According to ML-r2SCAN meta-GGA, trigonal Ba3C6O9N4 (space group P3) (at T = 300 K) has a wave-like tunneling share of κL in percent of 27.4. At the ML-r2SCAN meta-GGA level, Cs2GeO2 (space group P212121) (at 300 K) shows a wave-like tunneling share of κL in percent of 30.3. At the ML-r2SCAN+rVV10 level, LiBH3 (space group P21/c) (at 300 K) shows a wave-like tunneling share of κL in percent of 23.4. According to ML-r2SCAN+rVV10, tetragonal Cu2InBeI4 (space group I-42m) (at T = 300 K) has a wave-like tunneling share of κL in percent of 9.2. At the ML-r2SCAN+rVV10 level, monoclinic InAsS (space group Cm) (at T = 300 K) shows a wave-like tunneling share of κL in percent of 1.6. At the ML-r2SCAN meta-GGA level, monoclinic Zn2BN2Br (space group C2/c) (at T = 300 K) shows a wave-like tunneling share of κL in percent of 10.1. According to ML-r2SCAN meta-GGA, tetragonal SrHfV2O8 (space group I-4m2) (at T = 300 K) has a wave-like tunneling share of κL in percent of 12.5. At the ML-r2SCAN+rVV10 level, tetragonal AgGa3P2S2 (space group P-4m2) (at T = 300 K) shows a wave-like tunneling share of κL in percent of 3.9. At the ML-r2SCAN meta-GGA level, orthorhombic Cs2Li3AlO4 (space group Ibam) (at T = 300 K) shows a wave-like tunneling share of κL in percent of 11.4. According to ML-r2SCAN meta-GGA, monoclinic BaCaAl2B6O14 (space group P21) (at T = 300 K) has a wave-like tunneling share of κL in percent of 15.9. At the ML-r2SCAN meta-GGA level, RbNaSi2Se5 (space group P21/c) (at 300 K) shows a wave-like tunneling share of κL in percent of 39.8. According to ML-r2SCAN meta-GGA, triclinic Sr9V4Sb11 (space group P1) (at T = 300 K) has a wave-like tunneling share of κL in percent of 12.9.